Properties predicted by machine learning for possibly hypothetical materials:

| Crystal | Space group | Case | Functional | Remark | Result |
|---|---|---|---|---|---|
| Pnma SrCaSi(001) on Fd3̄m Si(100), lattice match 3 | - | - | ML-r2SCAN+rVV10 with HSE06 band edges | - | valence-band offset (SrCaSi minus Si) 0.25 eV |
| Ca₄P₆O₁₉ | P1̄ | nitrogen atom occupying an oxygen lattice site | ML-r2SCAN with HSE06 band edges | further charges may be stable | (0/-1) charge transition level above the VBM 1.99 eV |
| Mg₁₆ThSi₇O₃₂ | P4̄3m | - | ML-r2SCAN | - | G 88 GPa |
| Pd₂CuSi₆ | Pca2₁ | (0 1 0)-oriented surface | ML-RPBE | - | adsorption energy of OH calculated with the RPBE functional -0.62 eV |
| Y dissolved in Al at 450 K | - | - | ML-r2SCAN | - | ΔG_seg at grain boundaries -0.95 eV |
| Al2Fe2Co5IrRh18 | Immm | - | ML-r2SCAN | - | plasma frequency 3.38 eV |
| melt-quenched amorphous Se₀.₃₁Sb₀.₂₂Si₀.₂S₀.₁₉Ge₀.₀₈ | - | - | an ML model of a learned potential | - | ρ_mass 3.67 g/cm3 |
| interface of SiGe (50% Ge) with SiGe (18.75% Ge) (substrate: Si₀.₅Ge₀.₅(001)) | - | - | ML-HSE06 with spin–orbit coupling | this method failed a lab check | conduction-band offset (Si₀.₈₁₂₅Ge₀.₁₈₇₅ minus Si₀.₅Ge₀.₅) -0.29 eV |
| interface of LaAlO₃ with PbTiO₃ (substrate: NdGaO₃(001)) | - | - | an ML model of a dielectric-dependent hybrid with spin–orbit coupling | this method failed a lab check | conduction-band offset (PbTiO₃ minus LaAlO₃) -1.98 eV |
| IrTi on amorphous HfO2 with 7 O/nm² between them | - | - | ML-r2SCAN | a learned potential made the glass | work of separation W_sep without relaxation 3.84 J/m2 |
| La3ZrFe4SbO15 | Cc | - | ML-r2SCAN+U | - | G 70 GPa |
| melt-quenched amorphous silicon yttrium lanthanum oxynitride (Si₀.₈₄Y₀.₀₉La₀.₀₇O₁.₁₀₄N₀.₅₄₄) | - | - | ML-HSE06 | a learned potential made the glass | estimated band gap (tail states included) 4.53 eV |
| Ir | Fm3̄m | dilute Nb solute | ML-r2SCAN | - | solution enthalpy referenced to the pure solute element -2.17 eV |
| 1L PdSe₂ contacted by Ag(100) | - | - | ML-r2SCAN+rVV10 with HSE06 band edges | this method failed a lab check | Schottky barrier height for electrons 0.68 eV |
| Zr3Ir on InAlAs2(110) | - | - | ML-r2SCAN | - | interface energy per unit area -0.20 J/m2 |
| Sc₃NS₃ | P2₁/c | - | ML-r2SCAN+rVV10 | - | CBM effective mass 1.82 mₑ |
| AgAlSnO₄ | I4̄ | - | ML-HSE06 | - | electronic contribution to the dielectric constant 3.07 |
| Sr₉Ag₄As₁₂Rh₂ | C2/m | - | ML-r2SCAN+rVV10 | - | plasma frequency 2.16 eV |
| NdPTe2 | P21/m | (001) surface | ML-r2SCAN+rVV10 | - | γ_surf 0.37 J/m2 |
| melt-quenched amorphous C₀.₃₆N₀.₃₃Hf₀.₃₁ (mass density 2.424 g cm⁻³) | - | - | ML-r2SCAN+rVV10 | a learned potential made the glass | formation energy E_f -1.00 eV per atom |
| 1L α-In₂Se₃ (tetrahedral In down) contacted by ZrN(100) | - | - | ML-r2SCAN+rVV10 | - | ideal work of separation (unrelaxed) 1.58 J/m2 |
| NbPd₃/3C-SiC(110) interface | - | - | ML-r2SCAN with HSE06 band edges | this method failed a lab check | Schottky barrier height for electrons 0.65 eV |
| Pm3̄m VRh₃(100)/I4/mcm Ba₃SiO₅(110) Schottky contact | - | - | ML-r2SCAN+rVV10 with HSE06 band edges | this method failed a lab check | Schottky barrier height for electrons 1.97 eV |
| Sr₃Y₂Si₃ | Pnma | - | ML-r2SCAN | - | ΔHf -0.56 eV per atom |
| Pd(001) coating on BeO(101̄0) (wurtzite structure) | - | - | ML-r2SCAN+rVV10 | this method failed a lab check | reversible work per unit area to separate the interface into two free surfaces 0.93 J/m2 |
| β-Na₂CuP₂O₇ | - | - | ML-r2SCAN+U | - | estimated band gap Eg 2.63 eV |
| NiMgIn | P6̄2m | (303̄2)-oriented surface | ML-r2SCAN | - | work function φ 3.96 eV |
| amorphous Hf84Y16 oxide | - | - | ML-r2SCAN with HSE06's shift | a learned potential made the glass; this method failed a lab check | estimated Eg (Tauc) 5.48 eV |
| ordered Mg₂Ge₀.₅Si₀.₅ | Cmmm | - | ML-r2SCAN | - | room-temperature resistivity 38.1 μΩ·cm |
| Zr4V3CrAs4 | Pm | - | ML-r2SCAN | - | estimated band gap Eg 0.00 eV |
| monolayer PbI2 on HfSiS | - | - | ML-r2SCAN+rVV10 with HSE06 band edges | this method failed a lab check | Schottky barrier height for electrons 0.48 eV |
| SnGeOF₂ | I4/m | - | ML-r2SCAN | - | electronic contribution to the dielectric constant 3.67 |